Output of a DFT surrogate for real and hypothetical materials.

compound; symmetry; system; method; remark; result
Si4BiAs7Se27; P2/c; (010) surface; ML-r2SCAN+rVV10; -; ionization potential 5.70 eV
amorphous Si54Mg24Ca16Y6 oxynitride with 46% N; -; -; ML-r2SCAN+rVV10; a learned potential made the glass; mass density 3.05 g/cm³
orthorhombic K3LiMgBi2; No. 63; -; ML-DFT-HSE06; -; high-frequency dielectric constant ε∞ 7.13
orthorhombic ordered Sr2.75Ba2.25Ag; No. 65; -; ML-DFT-r2SCAN; -; estimated Eg 0.00 eV